Estimates from a network trained on simulations for possibly hypothetical materials:

ScGd<sub>3</sub>S<sub>6</sub> (P2<sub>1</sub>/m) was studied in ML-r²SCAN+rVV10, where its effective mass of holes equals 0.79 mₑ.
Within ML-r²SCAN+rVV10, amorphous As34Ge20Te46 (remark: a learned potential made the glass) is found to have a gravimetric density of 5.23 g/cm^3.
the interface of Ba<sub>0.5</sub>Sr<sub>0.5</sub>Zr<sub>0.25</sub>Ti<sub>0.75</sub>O<sub>3</sub> with LaAl<sub>0.5</sub>Y<sub>0.5</sub>O<sub>3</sub>, pseudomorphic on SrZr<sub>0.25</sub>Ti<sub>0.75</sub>O<sub>3</sub>(001) was studied in an ML model of a dielectric-dependent hybrid+SOC (remark: this method failed a lab check), where its conduction band offset of LaAl<sub>0.5</sub>Y<sub>0.5</sub>O<sub>3</sub> with respect to Ba<sub>0.5</sub>Sr<sub>0.5</sub>Zr<sub>0.25</sub>Ti<sub>0.75</sub>O<sub>3</sub> equals 3.11 eV.
Within ML-DFT-r2SCAN, La<sub>2</sub>TiO<sub>5</sub> (P2<sub>1</sub>/c) (remark: without LO-TO splitting) is found to have a highest optical phonon frequency at Γ of 839 cm^-1.